Surrogate-model predictions

{"compound": "Pm-3m RbCaF3(100) on F-43m CuCl(110)", "method": "ML-predicted r2SCAN+rVV10", "work of separation [J/m²]": 0.23}
{"compound": "ε-GaSe(0001) covered by cubic C(111)", "method": "ML-predicted r2SCAN+rVV10", "work of separation [J/m²]": 0.96}
{"compound": "cubic SrZrO3(100) covered by MoP(0001)", "method": "ML-predicted r2SCAN+rVV10", "remark": "this method failed a lab check: work of separation", "work of separation [J/m²]": 2.45}
{"compound": "ScAlO3(001) covered by HfSiS(001)", "method": "ML-predicted r2SCAN+rVV10", "remark": "this method failed a lab check: work of separation", "work of separation [J/m²]": 0.64}